Task: estimate the ML-r2SCAN result for Ga₂AsP(001) with a PtPb₄ overlayer.
Answer: interfacial energy 0.73 J/m2

Task: estimate the ML-r2SCAN result for ZnO(101̄0) with a Pd₂As overlayer.
Answer: interfacial energy 1.19 J/m2

Task: estimate the ML-r2SCAN result for AlP(001) with a Ti₂AlN overlayer.
Answer: interfacial energy -0.08 J/m2

Task: estimate the ML-r2SCAN result for InGaAs₂(001) with a TiB overlayer.
Answer: interfacial energy 1.05 J/m2

Q: What does ML-r2SCAN give for GaSb(110) with a Ru₂Si overlayer?
A: The interfacial energy is 0.87 J/m2.

Q: What does ML-r2SCAN give for AlGaN₂(0001̄) with an YB₁₂ overlayer?
A: The interfacial energy is 0.64 J/m2.

Task: estimate the ML-r2SCAN result for CdSe(0001̄) with a TiSi overlayer.
Answer: interfacial energy 0.23 J/m2

Q: What does ML-r2SCAN give for GaN(0001) with a RhPb₂ overlayer?
A: The interfacial energy is 1.51 J/m2.

Q: What does ML-r2SCAN give for Ge(110) with a HfN overlayer?
A: The interfacial energy is 1.37 J/m2.

Task: estimate the ML-r2SCAN result for K on ZnTe(001).
Answer: interfacial energy -2.10 J/m2

Q: What does ML-r2SCAN give for InGaP₂(001) with a MoSi₂ overlayer?
A: The interfacial energy is 1.72 J/m2.

Task: estimate the ML-r2SCAN result for Mo3Ga on GaAs(110).
Answer: interfacial energy 1.53 J/m2

Q: What does ML-r2SCAN give for BeTe(001) with an Y₂C overlayer?
A: The interfacial energy is -0.86 J/m2.

Q: What does ML-r2SCAN give for AlGaSb₂(001) with an YH₂ overlayer?
A: The interfacial energy is -0.04 J/m2.

Q: What does ML-r2SCAN give for InAlAs₂(001) with a MoAl₅ overlayer?
A: The interfacial energy is 1.04 J/m2.

Task: estimate the ML-r2SCAN result for β-Ga₂O₃(001) with an ErGa₃ overlayer.
Answer: interfacial energy -0.86 J/m2

Q: What does ML-r2SCAN give for GaN(0001) with a Ti₅Sn₃ overlayer?
A: The interfacial energy is -0.17 J/m2.

Task: estimate the ML-r2SCAN result for Tb on InAs(110).
Answer: interfacial energy -3.53 J/m2

Task: estimate the ML-r2SCAN result for AlGaN₂(0001) with an AuCu overlayer.
Answer: interfacial energy 1.37 J/m2

Task: estimate the ML-r2SCAN result for AlGaAs₂(110) with a NbPt₂ overlayer.
Answer: interfacial energy 0.86 J/m2

Task: estimate the ML-r2SCAN result for Mo3Ga on InP(001).
Answer: interfacial energy 0.84 J/m2

Task: estimate the ML-r2SCAN result for AlP(001) with a NbN overlayer.
Answer: interfacial energy 0.27 J/m2

Q: What does ML-r2SCAN give for F-terminated diamond(100) with a TaNi₃ overlayer?
A: The interfacial energy is -1.67 J/m2.

Q: What does ML-r2SCAN give for MoNi4 on ZnTe(001)?
A: The interfacial energy is 1.23 J/m2.